Predictions of a model fitted to DFT

We ran ML-r2SCAN+rVV10 on P21/c NdS2(100) on P42/mnm MgTa2O6(100) (remark: this method failed a lab check) and found that its work of separation is 1.0 J/m².
When P63/mmc Ti(0001) on P4/mbm Nb3B2(110) is calculated with ML-r2SCAN+rVV10 (remark: this method failed a lab check), the work of separation is 5.2 J/m².
We ran ML-r2SCAN+rVV10 on I41/amd Sn(100) on I41md TaP(001) (remark: this method failed a lab check) and found that its work of separation is 3.3 J/m².
When CoSi2 (111) on a PbZrO3 (100) substrate is calculated with ML-r2SCAN+rVV10 (remark: this method failed a lab check), the work of separation is 0.9 J/m².
When Sn (101) on a Si3Ge (112) [diamond structure (110)] substrate is calculated with ML-r2SCAN+rVV10 (remark: this method failed a lab check), the work of separation is 1.6 J/m².
We ran ML-r2SCAN+rVV10 on cubic CdS (110) on a La3TaO7 (001) substrate, coincidence cell 2 (remark: this method failed a lab check) and found that its work of separation is 0.9 J/m².
When NbP (001) on a SrO2 (001) substrate is calculated with ML-r2SCAN+rVV10 (remark: this method failed a lab check), the work of separation is 6.0 J/m².
We ran ML-r2SCAN+rVV10 on Ta3Al2C (100) on a Tl2PtCl6 (100) substrate (remark: this method failed a lab check) and found that its work of separation is 1.4 J/m².
We ran ML-r2SCAN+rVV10 on InGaAs2 (112) [zincblende (110)] on a Ta3N5 (110) substrate (remark: this method failed a lab check) and found that its work of separation is 0.8 J/m².
When Ni2Si (101) on a PdGe (111) substrate is calculated with ML-r2SCAN+rVV10 (remark: this method failed a lab check), the work of separation is 3.0 J/m².
We ran ML-r2SCAN+rVV10 on Fm-3m KCl(100) on Cm ScAl3N4(010) [wurtzite (11-20)] (remark: this method failed a lab check) and found that its work of separation is 0.6 J/m².
We ran ML-r2SCAN+rVV10 on MgGeAs2 (110) on a Ti2AlC (0001) substrate (remark: this method failed a lab check) and found that its work of separation is 3.2 J/m².